ML estimates for known or invented materials (not simulated directly).

With ML-r²SCAN, we obtain for the (11-23) surface of RbSbO3 in P-31c (from the bulk band edges) an ionisation energy of 6.20 eV. Calculations on tetragonal Pd15Th4Zn in P4/mmm with ML-r²SCAN yield a predicted electronic band gap of 0.00 eV. With ML-r²SCAN+rVV10, we obtain for amorphous Si75B25 oxynitride with 19% N (remark: a learned potential made the glass) an energy of formation ΔEf of -2.44 eV/atom. With ML-r²SCAN on a learned potential's paths, we obtain for Hf vacancy hopping in orthorhombic Hf2O5Pb in Cmmm (ion charge: 2, path: the easiest) an activation energy for migration of 3.09 eV. Calculations on amorphous HfGaOxNy (Hf:Ga = 59:41, O:N = 84:16) with ML-r²SCAN (remark: a learned potential made the glass) yield a per-atom formation energy of -2.44 eV/atom. Calculations on the V(110)–VSi2(0001) interface with ML-r²SCAN+rVV10 (remark: this method failed a lab check) yield a work of separation of 5.10 J/m2. With ML-r²SCAN+rVV10, we obtain for triclinic tin(II) chloride phosphate in P-1 a hole effective mass of 1.19 m₀. With ML-HSE06, we obtain for orthorhombic Ba2HgSb2 in Cmcm a predicted electronic band gap of 0.35 eV. Calculations on cubic Ta(110) grown on hexagonal Ru(10-11) with ML-r²SCAN+rVV10 (remark: this method failed a lab check) yield a work of separation of 6.23 J/m2. With ML-r²SCAN+rVV10 with HSE06 band edges, we obtain for cubic LiH(100)/hexagonal BeO(11-20), lattice match 2 a VBO (film relative to the substrate) of 2.66 eV. With ML-r²SCAN, we obtain for rhombohedral In2O5Zn2 in R3m an average lattice thermal conductivity κL at 300 K without isotope scattering (Boltzmann transport equation, r2SCAN) of 9.5 W m⁻¹ K⁻¹. With an ML model of a dielectric-dependent hybrid + spin-orbit coupling, we obtain for β-Al1.25In0.5Ga0.25O3/β-Al0.75In0.5Ga0.75O3 on β-Ga2O3(001) (remark: this method failed a lab check) a CBO (second layer relative to the first layer) of -0.39 eV.